Estimates, from a fitted model

ML-estimated band gap [electron-volts]
Cd0.32Mg0.68Ga2O4 = 4.49
MnSe0.25S0.75 = 2.98
Cs2Ti0.8Au0.2Cl6 = 1.81
La2Ca7Sb6O25 = 4.55
Ca10H6BBr = 1.77
Au2EuS2 = 1.70
K8Zn3Si3H2S14 = 3.86
TeCl9N = 2.58
Sc2RbAsSe5 = 1.35
AgZnAsS3 = 2.12
WHfNa2O6 = 3.51
HfSrAg2S4 (R3c) = 1.96
GdNb2AlO8 = 4.60
Cd3Te2WO10 = 3.78
V4CaLi2O12 = 2.84
Ca0.01Pb0.99IF (P4/nmm) = 2.83
LaRb2NaF6 = 9.50
In2B(AsO4)3 = 4.25
VTlSrS4 = 1.66
SrGdCu0.25Tl0.75Te3 = 1.42
K3Ga6SbAs2S10 = 2.50
In2SnTe = 0.18
Na2HgGeSe2S2 = 2.35
Hg3In2O2Br8 = 2.69
Ta2Sr3O8 = 4.78
Ge0.9Sn0.1O2 (P4_2/mnm) = 4.48
K2TiAg2S4 = 2.29
TiCrO4 = 1.40
Gd0.97In1.03Se3 = 1.39
Tl6OBr3.68F0.32 = 2.25
Te0.9O0.1 = 0.56
KZr0.29W1.71O6 = 3.46